These calculated values have been blurred a little, so none is exact

Calculations on a pair made of fluorine on the carbon site and vanadium on the silicon site in 4H-SiC with approximate HSE (remark: F_C–vanadium_Si(+4) may not be converged) yield an E_bind for (F_C-vanadium_Si)^{+4} from F_C^{+3} + vanadium_Si^{+1} (positive if bound) of 0.12 eV. Calculations on a pair made of yttrium on the titanium site and yttrium on the titanium site in anatase (TiO2) with approximate HSE yield an E_bind for (Y_Ti-Y_Ti)^{-2} from Y_Ti^{-1} + Y_Ti^{-1} (positive if bound) of -0.07 eV. With approximate HSE, we obtain for a pair made of sulfur on the oxygen site and a missing oxygen atom in α-quartz SiO2 (P3_221) (remark: S_O–v_O(+2) has rearranged away from the named sites; S_O–v_O(+2) may not be converged) an E_bind for (S_O-V_O)^{+2} from S_O^{0} + V_O^{+2} (positive if bound) of 1.18 eV. Calculations on a pair made of a tellurium substitutional and a tellurium substitutional in diamond cubic Si (Fd-3m) with approximate HSE yield an E_bind for Fermi energy at mid-gap (positive if bound) of 0.79 eV. With approximate HSE, we obtain for a pair made of niobium on the hafnium site and a nitrogen interstitial defect in monoclinic HfO2 (P2_1/c) (remark: Nb_Hf–N_i can rearrange into a lower defect; N_i can rearrange into a lower defect) an E_bind for (Nb_Hf-N_i)^{+3} from Nb_Hf^{+1} + N_i^{+2} (positive if bound) of -0.37 eV. With approximate HSE, we obtain for a pair made of nitrogen on the oxygen site and tantalum on the hafnium site in ordered Hf0.5Zr0.5O2 (Pc) (long-range-ordered alloy) (remark: some electrons of N_O–Ta_Hf(-5) may be the host's own; N_O–Ta_Hf(-5) may not be converged; some electrons of Ta_Hf(-4) may be the host's own) an E_bind for (N_O-Ta_Hf)^{-5} from N_O^{-1} + Ta_Hf^{-4} (positive if bound) of -0.14 eV. With approximate HSE, we obtain for a pair made of boron on the gallium site and a hydrogen interstitial defect in wurtzite GaN (P6_3mc) an E_bind for Fermi energy at the conduction band edge (positive if bound) of 0.56 eV. Calculations on a pair made of hafnium on the yttrium site and silicon on the yttrium site in C-type Y2O3 with approximate HSE yield an E_bind for neutral defects (positive if bound) of 1.87 eV. Calculations on C on O's site next to interstitial H in α-Al2O3 (R-3c) with approximate HSE (remark: C_O–H_i(+7) may not be converged; C_O(+6) may not be converged) yield an E_bind for Fermi energy at the valence band edge (positive if bound) of -2.01 eV. Calculations on a pair made of aluminum on the silicon site and silicon on the nitrogen site in beta-Si3N4 with approximate HSE yield an E_bind for Fermi energy at the conduction band edge (positive if bound) of -0.71 eV. Calculations on a pair made of gallium on the tin site and a missing tin atom in α-SnO with approximate HSE yield an E_bind for (Ga_Sn-V_Sn)^{-1} from Ga_Sn^{+1} + V_Sn^{-2} (positive if bound) of 1.11 eV. Calculations on a pair made of tin on the indium site and a missing oxygen atom in bixbyite In2O3 (Ia-3) with approximate HSE yield an E_bind for Fermi energy at the conduction band edge (positive if bound) of 0.15 eV. Calculations on a pair made of aluminum on the boron site and a missing boron atom in h-BN (P6_3/mmc) with approximate HSE (remark: Al_B–v_B(0) has rearranged away from the named sites; v_B can rearrange into a lower defect) yield an E_bind for neutral defects (positive if bound) of 2.92 eV. Calculations on a silicon-vacancy complex in diamond-cubic Ge (Fd-3m) with approximate HSE yield an E_bind for (Si_Ge-V_Ge)^{-3} from Si_Ge^{0} + V_Ge^{-3} (positive if bound) of -0.33 eV. With approximate HSE, we obtain for a pair made of tin on the indium site and a missing indium atom in CuAu-I ordered In0.5Ga0.5As (long-range-ordered alloy) (remark: Sn_In–v_In can rearrange into a lower defect; v_In can rearrange into a lower defect) an E_bind for Fermi energy at the valence band edge (positive if bound) of 0.24 eV. Calculations on a pair made of oxygen on the nitrogen site and a missing nitrogen atom in wurtzite AlN with approximate HSE yield an E_bind for (O_N-V_N)^{-1} from O_N^{0} + V_N^{-1} (positive if bound) of 1.44 eV. With approximate HSE, we obtain for a pair made of aluminum on the gallium site and chlorine on the oxygen site in monoclinic Ga2O3 an E_bind for Fermi energy at mid-gap (positive if bound) of 0.16 eV. With approximate HSE, we obtain for a pair made of fluorine on the oxygen site and gallium on the zirconium site in monoclinic ZrO2 (P2_1/c) an E_bind for (F_O-Ga_Zr)^{-2} from F_O^{0} + Ga_Zr^{-1} + e⁻ (positive if bound) of 1 eV. Calculations on Te on P's site next to a vacancy of Ga in zinc-blende GaP (F-43m) with approximate HSE (remark: v_Ga can rearrange into a lower defect) yield an E_bind for (Te_P-V_Ga)^{+1} from Te_P^{+1} + V_Ga^{0} (positive if bound) of 0.98 eV. With approximate HSE, we obtain for Cl on O's site next to S on O's site in wurtzite ZnO (P63mc) an E_bind for neutral defects (positive if bound) of -0.46 eV. Calculations on a pair made of sodium on the calcium site and a missing fluorine atom in fluorite CaF2 with approximate HSE yield an E_bind for (Na_Ca-V_F)^{-1} from Na_Ca^{-1} + V_F^{0} (positive if bound) of 0.05 eV. Calculations on a pair made of a beryllium substitutional and a silicon substitutional in diamond (C) with approximate HSE yield an E_bind for neutral defects (positive if bound) of 3.09 eV.